# Neural-network predictions for possibly hypothetical materials

ML-r2SCAN predicts that Ru2PtGa4 (I4/mmm) has a plasma frequency of 4.43 eV. ML-r2SCAN+rVV10 with HSE06 band edges predicts that a NiAl(110)/CaWO<sub>4</sub>(001) stack has an electron barrier of 1.07 eV. an ML model of a dielectric-dependent hybrid+SOC gives β-AlIn0.25Ga0.75O3/β-Al1.25In0.5Ga0.25O3 on β-Al0.25In0.25Ga1.5O3(−201) (remark: this method failed a lab check) an electron barrier from the first layer into the second of 0.06 eV. ML-r2SCAN gives a neutral O vacancy in BiMg2SbO6 (Cmcm) (O-rich) a formation energy of 3.46 eV.